Surrogate-model predictions

Q: What does ML-HSE give for Bi on Ge's site next to interstitial vanadium (V, which isn't a vacancy) in diamond-cubic Ge [Fd-3m]?
A: The Eb (Bi_Ge^• + vanadium_i^• -> (Bi_Ge-vanadium_i)^••, positive means attraction) is -0.07 eV.

Task: estimate the ML-predicted HSE result for antisite P on the In sublattice complexed with an interstitial K atom (P_In–K_i) in ZB InP.
Answer: Eb (P_In^•• + K_i^• -> (P_In-K_i)^•••, positive means attraction) -0.55 eV

Task: estimate the ML-predicted HSE result for a Ga substitutional on Zn complexed with a Lu substitutional on Zn (Ga_Zn–Lu_Zn) in B4 ZnO.
Answer: Eb (Ga_Zn^• + Lu_Zn^• -> (Ga_Zn-Lu_Zn)^••, positive means attraction) -0.44 eV

Q: What does ML-estimated HSE give for a Ti substitutional on Si complexed with an interstitial Fe atom (Ti_Si–Fe_i) in beta-Si3N4?
A: The Eb (Ti_Si^× + Fe_i^× -> (Ti_Si-Fe_i)^×, positive means attraction) is 0.97 eV.

Task: estimate the ML-HSE result for interstitial Ga complexed with interstitial Ga (Ga_i–Ga_i) in hexagonal GaN.
Answer: Eb (Ga_i^• + Ga_i^• -> (Ga_i-Ga_i)^••, positive means attraction) 0.58 eV

Task: estimate the ML-HSE result for a Be substitutional on Ga complexed with antisite Ga on the O sublattice (Be_Ga–Ga_O) in β-Ga2O3 [C2/m].
Answer: Eb (Be_Ga′ + Ga_O^× -> (Be_Ga-Ga_O)′, positive means attraction) 0.55 eV

Task: estimate the surrogate HSE result for Ge on Sn's site next to In on Sn's site in alpha-SnO [P4/nmm].
Answer: Eb (Ge_Sn^× + In_Sn′ + h⁺ -> (Ge_Sn-In_Sn)^×, positive means attraction) 0.09 eV

Q: What does ML-predicted HSE give for a Cl substitutional on N complexed with a Ge substitutional on Al (Cl_N–Ge_Al) in wurtzite AlN?
A: The Eb (neutral defects, positive means attraction) is 2.43 eV.

Q: What does ML-HSE give for a Be substitutional on Si complexed with a Sb substitutional on Si (Be_Si–Sb_Si) in zinc-blende Si0.5Ge0.5 [F-43m] (an ordered alloy)?
A: The Eb (Be_Si′′ + Sb_Si^• -> (Be_Si-Sb_Si)′, positive means attraction) is 0.61 eV.

Q: What does ML-predicted HSE give for an Y substitutional on Zr complexed with an interstitial Fe atom (Y_Zr–Fe_i) in monoclinic ZrO2 [P21/c]?
A: The Eb (Y_Zr′ + Fe_i′ -> (Y_Zr-Fe_i)′′, positive means attraction) is 0.08 eV.

Task: estimate the surrogate HSE result for Y on Si's site next to interstitial K in alpha-quartz SiO2 [P3221].
Answer: Eb (Y_Si^• + K_i^• -> (Y_Si-K_i)^••, positive means attraction) 0.33 eV

Q: What does estimated HSE give for C on Al's site next to Re on Al's site in α-Al2O3 [R-3c]?
A: The Eb (C_Al^• + Re_Al^•••• -> (C_Al-Re_Al)^•••••, positive means attraction) is -0.29 eV.

Task: estimate the ML-estimated HSE result for a C substitutional on S complexed with a Hf substitutional on Zn (C_S–Hf_Zn) in zinc-blende ZnS.
Answer: Eb (neutral defects, positive means attraction) 4.8 eV

Task: estimate the ML-predicted HSE result for a B substitutional on Si complexed with an In substitutional on C (B_Si–In_C) in 4H-SiC [P63mc].
Answer: Eb (neutral defects, positive means attraction) 2.98 eV

Task: estimate the surrogate HSE result for an interstitial Cl atom complexed with an interstitial Na atom (Cl_i–Na_i) in diamond cubic Si [Fd-3m].
Answer: Eb (EF = Ev + Eg/2, positive means attraction) -0.06 eV

Q: What does surrogate HSE give for a F substitutional on O complexed with a Sc substitutional on Sn (F_O–Sc_Sn) in rutile SnO2 [P42/mnm]?
A: The Eb (neutral defects, positive means attraction) is 2.89 eV.

Q: What does ML-HSE give for a B substitutional on In complexed with a Hf substitutional on In (B_In–Hf_In) in indium gallium zinc oxide InGaZnO4 [P2/m] (an ordered alloy)?
A: The Eb (B_In^× + Hf_In^• -> (B_In-Hf_In)^•, positive means attraction) is 0.24 eV.

Q: What does ML-predicted HSE give for a Ni substitutional on La complexed with a Ti substitutional on La (Ni_La–Ti_La) in A-type La2O3?
A: The Eb (Ni_La′′′ + Ti_La′ -> (Ni_La-Ti_La)′′′′, positive means attraction) is 0.22 eV.

Q: What does ML-predicted HSE give for Sb on C's site next to Sn on C's site in C [Fd-3m]?
A: The Eb (Sb_C^• + Sn_C^× + 2 e⁻ -> (Sb_C-Sn_C)′, positive means attraction) is -3.05 eV.

Q: What does ML-estimated HSE give for a Mo substitutional on B complexed with a Si substitutional on B (Mo_B–Si_B) in BN [F-43m]?
A: The Eb (Mo_B′ + Si_B^× -> (Mo_B-Si_B)′, positive means attraction) is 1.63 eV.

Q: What does ML-predicted HSE give for a Na substitutional on In complexed with a Ti substitutional on Ga (Na_In–Ti_Ga) in CuAu-I ordered In0.5Ga0.5As [P-4m2] (an ordered alloy)?
A: The Eb (Na_In′′ + Ti_Ga^• -> (Na_In-Ti_Ga)′, positive means attraction) is 0.58 eV.

Q: What does ML-predicted HSE give for a N substitutional on O complexed with a Nb substitutional on Be (N_O–Nb_Be) in wurtzite BeO [P63mc]?
A: The Eb (N_O^× + Nb_Be^••• -> (N_O-Nb_Be)^•••, positive means attraction) is 0.56 eV.

Task: estimate the ML-estimated HSE result for a Na substitutional on Ga complexed with an interstitial vanadium atom in zinc-blende GaAs [F-43m].
Answer: Eb (Na_Ga′ + vanadium_i^•• -> (Na_Ga-vanadium_i)^•, positive means attraction) 1.4 eV

Task: estimate the surrogate HSE result for a Ca substitutional on Ti complexed with a Sn substitutional on Ti (Ca_Ti–Sn_Ti) in anatase TiO2.
Answer: Eb (EF = Ev + Eg/2, positive means attraction) -0.03 eV

Q: What does ML-predicted HSE give for a C substitutional on Ge complexed with a Ge vacancy (C_Ge–V_Ge) in hexagonal GeO2?
A: The Eb (neutral defects, positive means attraction) is 0.97 eV.

Q: What does estimated HSE give for a Fe substitutional on Hf complexed with a Sr substitutional on Hf (Fe_Hf–Sr_Hf) in ordered Hf0.5Zr0.5O2 [Pc] (an ordered alloy)?
A: The Eb (neutral defects, positive means attraction) is 0.81 eV.